Crystal; Symmetry; Case; Theory; E_form [eV]
hexagonal Pt6LaB2; P6/mmm; neutral Pt monovacancy (V_Pt), Pt-rich; ML-r²SCAN; 0.9
trigonal Ti2CaN3; P-3m1; neutral N monovacancy (V_N), N-rich; ML-PBEsol; 2.7
trigonal CoTi2Te2N2O14; P-3m1; neutral Ti monovacancy (V_Ti), Ti-rich; ML-r2SCAN+U; 13.3
tetragonal ZrGeTe; P4/nmm; neutral Ge monovacancy (V_Ge), Ge-rich; ML-r²SCAN; 1.9
monoclinic strontium metasilicate (SrSiO3); C2/c; neutral Sr monovacancy (V_Sr), Sr-rich; ML-r²SCAN; 11.7
LaNb2O6; C2/m; neutral O vacancy, O-rich; ML-r²SCAN; 5.6
monoclinic Tl2Ba4O7; Pm; neutral O monovacancy (V_O), O-rich; ML-r²SCAN; 1.5
MgPd2; P6/mmm; neutral Mg vacancy, Mg-rich; ML-r²SCAN; 2.8